EuZn2Ge2AuO9 (Cm) by ML-r2SCAN shifted to the HSE06 gap -> long-wavelength refractive index 1.92
Ge2P2S6 (Pc), Br on S's site, in the growth that favours it most by ML-r2SCAN+rVV10 with HSE06 band edges (remark: further charges may be stable) -> ΔEf(q = +1) with the Fermi energy at the VBM -0.04 eV
CoNbIr₂ (P4/mmm) by ML-r2SCAN -> root-mean-square Fermi velocity 4.79 ×10⁵ m/s
TiSn₁₂GePtAu₁₀ (P4mm) by ML-r2SCAN -> 33 component of the elastic stiffness tensor in Voigt notation 119 GPa
MgSnF6 (P312) by ML-r2SCAN -> hole density-of-states effective mass 22.0 m0
Eu₃Mn₂Cd₃O₁₄ (Pmm2) by ML-r2SCAN -> 13 component of the elastic stiffness tensor in Voigt notation 101 GPa
Ca3AuIn3Ge2 (P42/mnm) by ML-r2SCAN -> absorption cross section per unit volume of a small sphere in water from 700 to 1350 nm 3.42 μm²/μm³
Mg11Ta5Co9Si6C6 (Pmm2) by ML-r2SCAN -> AU 0.33
Li3TaSeS3 (R3m) by ML-r2SCAN+rVV10 and r2SCAN -> highest polar LO phonon frequency 483 1/cm
Al₂GeTe₆ (Fddd) by ML-r2SCAN + SOC -> conduction band spin-splitting energy 0.0 meV
Tl2OSeF2 (P63/m), at 300 K by ML-r2SCAN -> heat-capacity-weighted anharmonic phonon linewidth as a percentage of frequency 7.60
SrPd2Cu3 (P6/mmm) by ML-r2SCAN -> Im ε_inter at ħω = 1.25 eV 21.2
La2Ni2In3 (C2/m) by ML-r2SCAN -> lightness in the CIE L*a*b* color space 79.2
Ca₂MgIn₃Ag₃Se₉ (I-4), antisite Ca on the Ag sublattice (Ca_Ag), in the growth that favours it most by ML-r2SCAN+rVV10 with HSE06 band edges (remark: further charges may be stable) -> ΔEf(q = +1) with the Fermi energy at the VBM -0.20 eV
RaHoFe₂O₅ (Pmma) by ML-r2SCAN+U -> crystallographic density Dx 8.11 g/cm^3
RbTaGa2B2O9 (P1) by ML-r2SCAN -> vibrational part of the static dielectric constant 5.7